According to ML-r2SCAN meta-GGA, Ba<sub>2</sub>Ag<sub>4</sub>Ru<sub>3</sub>Sn (P-4m2) has a 13 component of the elastic stiffness tensor in Voigt notation of 59 GPa.
According to ML-r2SCAN meta-GGA, CaSc<sub>2</sub>Cu (Cmcm) has a 13 component of the elastic stiffness tensor in Voigt notation of 32 GPa.
According to ML-r2SCAN meta-GGA, Ir2Al9 (P21/c) has a 13 component of the elastic stiffness tensor in Voigt notation of 66 GPa.
At the ML-r2SCAN+U level, CoMoPoO6 (P21212) shows a 13 component of the elastic stiffness tensor in Voigt notation of 49 GPa.
At the ML-r2SCAN meta-GGA level, Y<sub>4</sub>RhIr<sub>2</sub>Bi<sub>10</sub> (Cmc2<sub>1</sub>) shows a 13 component of the elastic stiffness tensor in Voigt notation of 54 GPa.
According to ML-r2SCAN meta-GGA, BaCaMn8P6 (P4/mmm) has a 13 component of the elastic stiffness tensor in Voigt notation of 34 GPa.
According to ML-r2SCAN meta-GGA, Zn<sub>5</sub>Au (P4/mmm) has a 13 component of the elastic stiffness tensor in Voigt notation of 93 GPa.
According to ML-r2SCAN meta-GGA, Mg<sub>7</sub>Ge<sub>9</sub>O<sub>24</sub> (P-1) has a 13 component of the elastic stiffness tensor in Voigt notation of 85 GPa.
According to ML-r2SCAN meta-GGA, Sr<sub>2</sub>MnGa<sub>3</sub>Fe<sub>10</sub>Pd<sub>2</sub> (Cmm2) has a 13 component of the elastic stiffness tensor in Voigt notation of 62 GPa.
At the ML-r2SCAN meta-GGA level, Sr2MgAu7 (P-4m2) shows a 13 component of the elastic stiffness tensor in Voigt notation of 72 GPa.
At the ML-r2SCAN meta-GGA level, SrPd<sub>2</sub>GaTa (P4/nmm) shows a 13 component of the elastic stiffness tensor in Voigt notation of 82 GPa.
At the ML-r2SCAN meta-GGA level, La<sub>2</sub>Co<sub>4</sub>Sn<sub>8</sub>Mo<sub>3</sub>W<sub>4</sub> (P4/m) shows a 13 component of the elastic stiffness tensor in Voigt notation of 87 GPa.
According to ML-r2SCAN meta-GGA, CuPd9WAu3 (P-3m1) has a 13 component of the elastic stiffness tensor in Voigt notation of 134 GPa.
According to ML-r2SCAN meta-GGA, SmMg2Pd (Cmcm, No. 63) has a 13 component of the elastic stiffness tensor in Voigt notation of 51 GPa.
At the ML-r2SCAN meta-GGA level, CrO(TeO4) (P-1) shows a 13 component of the elastic stiffness tensor in Voigt notation of 32 GPa.
At the ML-r2SCAN meta-GGA level, Na<sub>12</sub>MoW<sub>2</sub>O<sub>15</sub> (P-1) shows a 13 component of the elastic stiffness tensor in Voigt notation of 37 GPa.
At the ML-r2SCAN meta-GGA level, FeIn<sub>5</sub> (I4/mcm) shows a 13 component of the elastic stiffness tensor in Voigt notation of 38 GPa.
At the ML-r2SCAN meta-GGA level, Mg<sub>3</sub>Be<sub>2</sub>PO<sub>4</sub>F<sub>7</sub> (C2/c) shows a 13 component of the elastic stiffness tensor in Voigt notation of 58 GPa.
At the ML-r2SCAN meta-GGA level, Zr<sub>6</sub>PtBi<sub>2</sub> (P-62m) shows a 13 component of the elastic stiffness tensor in Voigt notation of 80 GPa.
According to ML-r2SCAN+rVV10, Ag<sub>3</sub>H<sub>10</sub>CdI<sub>3</sub>N (Pnma) has a 13 component of the elastic stiffness tensor in Voigt notation of 17 GPa.
According to ML-r2SCAN+rVV10, Au<sub>3</sub>Sr<sub>3</sub>As<sub>2</sub>Sb<sub>4</sub> (P-4m2) has a 13 component of the elastic stiffness tensor in Voigt notation of 42 GPa.
At the ML-r2SCAN+rVV10 level, Ca2SrLaS4 (P2/m, No. 10) shows a 13 component of the elastic stiffness tensor in Voigt notation of 45 GPa.
According to ML-r2SCAN+rVV10, C<sub>6</sub>H<sub>4</sub>I<sub>2</sub>O<sub>4</sub> (P2<sub>1</sub>/c) has a 13 component of the elastic stiffness tensor in Voigt notation of 11 GPa.
According to ML-r2SCAN meta-GGA, HfFe<sub>5</sub>P (P4/mmm) has a 13 component of the elastic stiffness tensor in Voigt notation of 123 GPa.
At the ML-r2SCAN meta-GGA level, Sc<sub>4</sub>Al<sub>4</sub>Co<sub>6</sub>Ni<sub>6</sub>Ir (P-4m2) shows a 13 component of the elastic stiffness tensor in Voigt notation of 115 GPa.
According to ML-r2SCAN+rVV10, NaCeGa<sub>4</sub>S<sub>8</sub> (Fddd) has a 13 component of the elastic stiffness tensor in Voigt notation of 25 GPa.
At the ML-r2SCAN meta-GGA level, Sr<sub>2</sub>Ca<sub>2</sub>Sc<sub>2</sub>PtO<sub>9</sub> (P2<sub>1</sub>/c) shows a 13 component of the elastic stiffness tensor in Voigt notation of 86 GPa.
According to ML-r2SCAN meta-GGA, Ga<sub>4</sub>TiO<sub>8</sub> (C2/m) has a 13 component of the elastic stiffness tensor in Voigt notation of 118 GPa.
According to ML-r2SCAN meta-GGA, LaZr<sub>5</sub>Ga<sub>7</sub> (Imm2) has a 13 component of the elastic stiffness tensor in Voigt notation of 52 GPa.
At the ML-r2SCAN+rVV10 level, Ca<sub>2</sub>PTe (R-3m) shows a 13 component of the elastic stiffness tensor in Voigt notation of 27 GPa.
According to ML-r2SCAN+rVV10, Sr<sub>2</sub>SnS<sub>4</sub> (Ama2) has a 13 component of the elastic stiffness tensor in Voigt notation of 28 GPa.
At the ML-r2SCAN+rVV10 level, C<sub>15</sub>H<sub>15</sub>FN<sub>2</sub>OS (Cc) shows a 13 component of the elastic stiffness tensor in Voigt notation of 9 GPa.